Machine-learning estimates for real and hypothetical materials

When a GaAs/In0.4375Al0.1875Ga0.375As0.375P0.625 heterostructure on a (001) GaAs substrate is calculated with ML-HSE06 with spin–orbit coupling (remark: this method failed a lab check), the valence band offset (GaAs relative to In0.4375Al0.1875Ga0.375As0.375P0.625) is 0.32 eV.
We ran ML-HSE06 with spin–orbit coupling on an AlSb/In0.8125Al0.1875As heterostructure on a (001) GaSb substrate (remark: this method failed a lab check) and found that its valence band offset (AlSb relative to In0.8125Al0.1875As) is 0.24 eV.